Surrogate-model predictions

| formula | functional | remark | work of separation [J/m²] |
|---|---|---|---|
| ZrSi(010)/HgI<sub>2</sub>(001) | ML-estimated r2SCAN+rVV10 | this method failed a lab check: work of separation | 0.48 |
| Pnnm In4Te3(010) on F-43m GaN(110) | ML-estimated r2SCAN+rVV10 | - | 0.65 |
| TaAs(103)/cubic NbN(100) | ML-estimated r2SCAN+rVV10 | - | 1.5 |
| N-terminated Ta<sub>2</sub>N(11−21)/CuZn(110) interface | ML-estimated r2SCAN+rVV10 | this method has passed no lab check, and failed one on pairs that react | 2.02 |
| film of cubic La(100) on orthorhombic perovskite LaCrO3(001) | ML-estimated r2SCAN+rVV10 | this method failed a lab check: work of separation | 2.64 |
| HfS<sub>3</sub>(001)/KAuO<sub>2</sub>(001) | ML-estimated r2SCAN+rVV10 | - | 0.26 |
| Zr<sub>3</sub>O(10-11)/Ni<sub>3</sub>Si(110) | ML-estimated r2SCAN+rVV10 | - | 4.41 |
| In(110)/WP<sub>2</sub>(021) | ML-estimated r2SCAN+rVV10 | - | 1.37 |
| Pt<sub>2</sub>Si<sub>3</sub>(0001)/TlInSe<sub>2</sub>(211) | ML-estimated r2SCAN+rVV10 | this method failed a lab check: work of separation | 1.02 |
| SrPd<sub>5</sub>(10-10)/CuAu<sub>3</sub>(110) | ML-estimated r2SCAN+rVV10 | - | 2.98 |
| FeRh(100)/InGaAs<sub>2</sub>(100) [zincblende (110)] | ML-estimated r2SCAN+rVV10 | this method failed a lab check: work of separation | 2.33 |
| Pm-3m TiRe(100) on P4132 Mo3Al2C(100) | ML-estimated r2SCAN+rVV10 | - | 6.51 |